* TiN(100) (Fm-3m) grown on Si(100) (Fd-3m), fit 3: ML-r²SCAN+rVV10 (remark: this method failed a lab check) work of separation (WoS) 1.40 J/m²
* CuInS2(101) (I-42d) grown on BaMg2Sb2(0001) (P-3m1): ML-r²SCAN+rVV10 (remark: this method failed a lab check) work of separation (WoS) 0.83 J/m²
* Al2Ge2O7(11-1) (C2/c) grown on InP(110) (F-43m): ML-r²SCAN+rVV10 (remark: this method failed a lab check) work of separation (WoS) 0.64 J/m²
* Sc2C(0001) (P-3m1) grown on NaHoS2(10-14) (R-3m): ML-r²SCAN+rVV10 (remark: this method failed a lab check) work of separation (WoS) 1.23 J/m²
* ThTe(110) (Pm-3m) grown on GaSb(100) (F-43m), fit 2: ML-r²SCAN+rVV10 (remark: this method failed a lab check) work of separation (WoS) 1.41 J/m²
* Pm-3m Fe4N(111) on Pmn21 Cu2HgSiS4(010): ML-r²SCAN+rVV10 (remark: this method failed a lab check) work of separation (WoS) 1.90 J/m²
* P-6m2 InSe(0001) on Pnna GeAsSe(001): ML-r²SCAN+rVV10 (remark: this method failed a lab check) work of separation (WoS) 0.22 J/m²
* YSi2(10-11) (P6/mmm) grown on Ca3WO6(001) (P21/c), fit 3: ML-r²SCAN+rVV10 (remark: this method failed a lab check) work of separation (WoS) 1.29 J/m²
* P6/mmm NbB2(10-11) on Fm-3m Au(100), fit 3: ML-r²SCAN+rVV10 (remark: this method failed a lab check) work of separation (WoS) 2.50 J/m²
* YPt3(111) (Pm-3m) grown on HfO2(101) (P42/nmc): ML-r²SCAN+rVV10 (remark: this method failed a lab check) work of separation (WoS) 1.64 J/m²
* Sr2B2O5(001) (P21/c) grown on KF(100) (Fm-3m): ML-r²SCAN+rVV10 (remark: this method failed a lab check) work of separation (WoS) 0.57 J/m²
* Li3As(10-10) (P63/mmc) grown on Ta2O5(110) (C2/c): ML-r²SCAN+rVV10 (remark: this method failed a lab check) work of separation (WoS) 1.40 J/m²